compound	theory	remark	electron barrier height [eV]
As(01$\bar{1}$2)/1L α-In$_2$Se$_3$ (tetrahedral In down) junction	ML-r2SCAN+rVV10 with HSE06 band edges	this method failed a lab check	0.53